- TbVTe2O8 [P21/c]: ML-r2SCAN+rVV10 speed of sound (transverse waves) 2.45 km s⁻¹